Estimated by a model fitted to DFT

surrogate r2SCAN gives S(i) in the +2 charge state in YF3 (orthorhombic) a long-range migration barrier of 1.26 eV. estimated r2SCAN gives Pd migration by the interstitial mechanism in BAs [F-43m] (zinc-blende, charge +1) a migration barrier of 1.02 eV. ML-estimated r2SCAN gives interstitial Ca diffusion in MoS2 [P63/mmc] (bulk 2H, charge +2) a long-range migration barrier of 1.42 eV. estimated r2SCAN gives interstitial Mn [+2] in α-Al2O3 an activation energy for migration of 3.42 eV. ML-r2SCAN predicts that the 0 state of the interstitial Sb atom in zinc-blende GaP has an activation energy for migration of 0.84 eV. ML-predicted r2SCAN predicts that vacancy-mediated B_Ru (V_Ru partner) in Ru (hcp) has a migration energy of 1.59 eV. estimated r2SCAN predicts that interstitial I atoms with charge +1 in hafnon, HfSiO4 has a kinetic barrier to long-range diffusion of 0.34 eV. estimated r2SCAN predicts that Lu(W) diffusing via V(W) in W [Im-3m] (bcc) has a kinetic barrier to long-range diffusion of 2.08 eV. ML-r2SCAN predicts that Fe on Ge moving with a neighbouring V_Ge, q = -1 in germanium has a migration energy of 0.88 eV. ML-HSE06 predicts that In substituting Si and migrating via a Si vacancy in the -1 charge state in SiC (3C) has a migration barrier of 5.07 eV. surrogate r2SCAN predicts that diffusing Sb interstitials with charge +5 in CaF2 (fluorite-type) has a hopping barrier for long-range diffusion of 3.02 eV. surrogate r²SCAN predicts that diffusion of interstitial vanadium in tetragonal tin(II) oxide [P4/nmm] (q=+2) has a migration barrier of 0.96 eV. ML-predicted HSE06 predicts that O-site I with an adjacent O vacancy, q = +3 in SiO2 [P3221] (α-quartz) has an activation energy for migration of 3.87 eV. ML-HSE06 predicts that Ta substituting Zn and migrating via a Zn vacancy in the +1 charge state in zinc-blende ZnTe has a hopping barrier for long-range diffusion of 1.64 eV. surrogate HSE06 predicts that vacancy-mediated Ti_Y (V_Y partner) with charge -3 in bixbyite Y2O3 has a migration energy of 2.64 eV. ML-r2SCAN predicts that migration of interstitial germanium in Si [Fd-3m] (diamond-cubic, charge +1) has a diffusion barrier of 0.77 eV. ML-r2SCAN predicts that H interstitial [-1] in GeO2 (rutile) has an energy barrier for diffusion (excluding formation) of 0.68 eV. surrogate HSE06 predicts that interstitial B atoms with charge +3 in bulk 2H-WSe2 has a hopping barrier for long-range diffusion of 1.08 eV. estimated r2SCAN predicts that diffusing Te interstitials in charge state 0 in C (diamond-cubic) has a migration barrier of 5.93 eV. estimated r2SCAN predicts that Ag migration by the interstitial mechanism in ZrO2 [P21/c] (monoclinic, charge 0) has a migration enthalpy of 1.97 eV. ML-estimated HSE06 predicts that P interstitial [+1] in ZnO (wurtzite) has an energy barrier for diffusion (excluding formation) of 1.43 eV. ML-estimated r2SCAN predicts that the 0 state of interstitial Co atoms in GaN (wurtzite) has a migration energy of 0.74 eV. estimated r2SCAN gives mobile interstitial Si with charge +2 in ZnS [F-43m] (zinc-blende) a long-range migration barrier of 0.9 eV. ML-predicted HSE06 predicts that diffusing Co interstitials, q = +2 in Cu2O (cuprite) has a migration barrier of 0.38 eV.